Surrogate-model predictions

When a Pd (001) coating on LiGaO<sub>2</sub> (100) (β-NaFeO2 type) is calculated with ML-estimated r2SCAN+rVV10 (remark: this method failed a lab check: a work of adhesion's change between two substrates), the work of separation (WoS) is 1.81 J m⁻². When a Tl (0001) coating on IrSi (011) (MnP type) is calculated with ML-estimated r2SCAN+rVV10 (remark: this method has passed no lab check, and failed one on pairs that react), the work of separation (WoS) is 1.47 J m⁻². We ran ML-estimated r2SCAN+rVV10 on Fm-3m HoS(100) on Pm-3m TbHg(100) and found that its work of interfacial separation is 1.96 J m⁻². When orthorhombic W<sub>2</sub>C (010)/hexagonal Mg (0001) is calculated with ML-estimated r2SCAN+rVV10, the work of interfacial separation is 3.03 J m⁻². When tetragonal Pd<sub>4</sub>Se (100)/hexagonal ZrB<sub>2</sub> (11-20) is calculated with ML-estimated r2SCAN+rVV10, the work of interfacial separation is 4.39 J m⁻². When orthorhombic ZrGe (110)/cubic YMg (100) is calculated with ML-estimated r2SCAN+rVV10, the work of interfacial separation is 2.48 J m⁻². We ran ML-estimated r2SCAN+rVV10 on hexagonal Ti<sub>3</sub>AlC<sub>2</sub> (0001)/rhombohedral Ge<sub>4</sub>As<sub>2</sub>Te<sub>7</sub> (0001) (remark: this method failed a lab check: work of separation) and found that its work of interfacial separation is 2.41 J m⁻². We ran ML-estimated r2SCAN+rVV10 on hexagonal SrAs (10-10)/cubic KI (110) and found that its work of interfacial separation is 0.53 J m⁻². We ran ML-estimated r2SCAN+rVV10 on cubic Co<sub>2</sub>MnGa (110)/rhombohedral KTbS<sub>2</sub> (10-14) (remark: this method failed a lab check: work of separation) and found that its work of interfacial separation is 1.31 J m⁻². When Zr(0001) on NiSi2(110) (fluorite structure) is calculated with ML-estimated r2SCAN+rVV10 (remark: this method has passed no lab check, and failed one on pairs that react), the work of separation (WoS) is 4.01 J m⁻². We ran ML-estimated r2SCAN+rVV10 on I41md NbAs(001) on Fm-3m ThN(100) and found that its work of interfacial separation is 2.5 J m⁻². When cubic NiSi<sub>2</sub> (110)/orthorhombic ZrSi<sub>2</sub> (021) is calculated with ML-estimated r2SCAN+rVV10, the work of interfacial separation is 2.13 J m⁻². We ran ML-estimated r2SCAN+rVV10 on cubic VTc (111)/rhombohedral Bi<sub>2</sub>Se<sub>3</sub> (0001) (remark: this method failed a lab check: work of separation) and found that its work of interfacial separation is 2.2 J m⁻². When a Zr (0001) coating on W<sub>5</sub>Si<sub>3</sub> (101) (W5Si3 type) is calculated with ML-estimated r2SCAN+rVV10 (remark: this method has passed no lab check, and failed one on pairs that react), the work of separation (WoS) is 4.46 J m⁻². We ran ML-estimated r2SCAN+rVV10 on Pm-3m LaZn(111) on Pm-3m SrTiO3(100) (remark: this method failed a lab check: work of separation) and found that its work of interfacial separation is 2.41 J m⁻². We ran ML-estimated r2SCAN+rVV10 on hexagonal WN (0001)/orthorhombic LaRh (010) and found that its work of interfacial separation is 3.86 J m⁻². We ran ML-estimated r2SCAN+rVV10 on cubic Rh<sub>2</sub>P (110)/cubic La<sub>2</sub>O<sub>3</sub> (110) (remark: this method failed a lab check: work of separation) and found that its work of interfacial separation is 1.54 J m⁻². We ran ML-estimated r2SCAN+rVV10 on tetragonal Sn (101)/orthorhombic Zr<sub>3</sub>AlN (001) and found that its work of interfacial separation is 2.44 J m⁻². When cubic TbHg (110)/tetragonal Ir<sub>3</sub>Si (101) is calculated with ML-estimated r2SCAN+rVV10, the work of interfacial separation is 3.71 J m⁻². We ran ML-estimated r2SCAN+rVV10 on P3121 IrGe4(10-11) on Fm-3m ZrN(100) and found that its work of interfacial separation is 1.94 J m⁻². We ran ML-estimated r2SCAN+rVV10 on Fm-3m MgO(100) on Pnnm RuAs2(010) and found that its work of interfacial separation is 0.46 J m⁻². We ran ML-estimated r2SCAN+rVV10 on hexagonal WC (10-10)/orthorhombic Sr<sub>3</sub>SiO (010) (remark: this method failed a lab check: work of separation) and found that its work of interfacial separation is 1.66 J m⁻². When Cu(111) on TiO2(001) (anatase structure) is calculated with ML-estimated r2SCAN+rVV10 (remark: this method failed a lab check: a work of adhesion's change between two substrates), the work of separation (WoS) is 1.07 J m⁻². When cubic Rh (111)/cubic TmIn<sub>3</sub> (110) is calculated with ML-estimated r2SCAN+rVV10, the work of interfacial separation is 3.39 J m⁻². When a La (111) coating on Si-ended W<sub>5</sub>Si<sub>3</sub> (110) (W5Si3 type) is calculated with ML-estimated r2SCAN+rVV10 (remark: this method has passed no lab check, and failed one on pairs that react), the work of separation (WoS) is 2.72 J m⁻². When hexagonal Zr<sub>2</sub>InN (10-10)/rhombohedral KHoS<sub>2</sub> (10-14) is calculated with ML-estimated r2SCAN+rVV10 (remark: this method failed a lab check: work of separation), the work of interfacial separation is 0.72 J m⁻². We ran ML-estimated r2SCAN+rVV10 on cubic Pd<sub>3</sub>Sn (111)/cubic YSe (100) and found that its work of interfacial separation is 1.93 J m⁻². When P4/nmm Ta2Se(001) on Pm-3m VTc(100) is calculated with ML-estimated r2SCAN+rVV10, the work of interfacial separation is 2.04 J m⁻². When cubic DyNiSb (110)/orthorhombic Na<sub>2</sub>PtO<sub>2</sub> (001) is calculated with ML-estimated r2SCAN+rVV10, the work of interfacial separation is 1.24 J m⁻². We ran ML-estimated r2SCAN+rVV10 on Pm-3m LaSn3(110) on Pbam Ca2SnO4(101) (remark: this method failed a lab check: work of separation) and found that its work of interfacial separation is 1.31 J m⁻². When orthorhombic Mo<sub>2</sub>C (101)/trigonal Co<sub>2</sub>AlSi<sub>2</sub> (0001) is calculated with ML-estimated r2SCAN+rVV10, the work of interfacial separation is 3.85 J m⁻². When tetragonal Nb<sub>3</sub>Si (100)/cubic Mo (100) is calculated with ML-estimated r2SCAN+rVV10, the work of interfacial separation is 4.84 J m⁻².